# Surrogate-model predictions

According to ML-r2SCAN+U and HSE06, CuNi₉O₁₀ (P1̄) has a static εr of 13. According to ML-DFT-r2SCAN, Ca₂O₇S₂ (P1̄) has a static εr of 8. At the ML-HSEsol level, Cl₆NaOsTl (C2) shows a static εr of 7. At the ML-r2SCAN+rVV10 level, Bi₄Ge₄S₉Te₃ (P2₁) shows a static εr of 26. At the ML-DFT-r2SCAN level, B₃NaO₇Se (P2₁/c) shows a static εr of 5.9. According to ML-r2SCAN+U and HSE06, F₅SrV (C2/c) has a static εr of 6.0. According to ML-r2SCAN+U and HSE06, CaMgO₅Tb₂ (Immm) has a static εr of 30. At the ML-r2SCAN and r2SCAN+rVV10 level, AuClO4·2H2O (P-1) shows a static εr of 5.1. According to ML-DFT-r2SCAN, barium borate (Cc) has a static εr of 8. At the ML-HSEsol level, pyrite-type zinc disulfide shows a static εr of 15. According to ML-r2SCAN+U, with HSE06's ε∞, Fe₂H₆MnO₆ (P2₁/c) has a static εr of 10. At the ML-DFT-r2SCAN level, B₁₄Mg₃O₂₄ (Cm) shows a static εr of 5.6. At the ML-HSE06+D3 level, BGaSe₂ (I4̄2d) shows a static εr of 10. At the ML-DFT-r2SCAN level, TbAgO2 (R-3m) shows a static εr of 11. At the ML-DFT-r2SCAN level, Mn₂MoPb₃Se₁₂ (P1̄) shows a static εr of 30. According to ML-r2SCAN+U and HSE06, NiO₅PY (Cm) has a static εr of 10. At the ML-r2SCAN+U+rVV10 and HSE06 level, CrTl₂As₃N₁₀·2H₂O (P2/c) shows a static εr of 10. At the ML-DFT-r2SCAN level, AlLa₃Te₆ (Cmc2₁) shows a static εr of 14. According to ML-DFT-r2SCAN, tristrontium magnesium disilicate (P3̄) has a static εr of 15. At the ML-DFT-r2SCAN level, MnGa2TeS3 (P1) shows a static εr of 9. At the ML-r2SCAN and HSE06 level, AlGd₃MnS₇ (P6₃) shows a static εr of 16. At the ML-r2SCAN+U, with HSE06's ε∞ level, AgIrO₆Te (P3̄1c) shows a static εr of 15. At the ML-HSEsol level, HfN₄TaTb (Pbca) shows a static εr of 57. At the ML-DFT-r2SCAN level, AcAlN₂ (P2₁/c) shows a static εr of 29.